compound	space group	functional	elastic constant C44 [GPa]
Cd3SiO	Pm-3m	ML-DFT (r2SCAN)	29.0
B8Ba2Cr4Re8Si7	I4/mmm	ML-DFT (r2SCAN)	76.9